Estimates from a network trained on simulations (not calculations)

Ca2Ru5Ga9 [I4/mmm] by ML-r2SCAN => intraband plasma frequency 2.05 eV
Zr2V3Mo [R-3m], Mo/V site exchange, charge: 0 by ML-r2SCAN => antisite pair formation energy (nearby sites) -0.01 eV
antifluorite Na2Te(111) deposited on fcc Cu(110), lattice match 2 by ML-r²SCAN+rVV10 (remark: this method failed a lab check) => interfacial work of separation 1.01 J/m^2
BaAgSb [P63/mmc], O on Sb's site, in the growth that favours it most by ML-r²SCAN+rVV10 with HSE06 band edges (remark: further charges may be stable) => E_form (E_F at midgap) 2.93 eV
amorphous In49Ge21Zn17Sn13 oxide by ML-r²SCAN+rVV10 (remark: a learned potential made the glass) => formation energy E_f -1.75 eV per atom
Ca3Sc10Al18Zn12Ni2 [Imm2] by ML-r²SCAN, quasi-harmonic to first order => average linear CTE at 300 K (r2SCAN) 13.5 ppm/°C
amorphous Al-Hf-Si-O-N (cation ratio Al:Hf:Si = 52:38:10, N/(N+O) = 0.38) by ML-r²SCAN+rVV10 (remark: a learned potential made the glass) => elastic modulus (E) 167 GPa
Ta2C(01−11) covered by CuPd(110) by ML-r²SCAN+rVV10 (remark: this method failed a lab check) => interfacial work of separation 3.81 J/m^2